HoCoZr (space group Pnma, #62) by ML-r2SCAN meta-GGA → bulk modulus 85 GPa
Mn2PtGa (113) (space group P4/mmm, #123) by ML-r2SCAN meta-GGA → work function 4.36 eV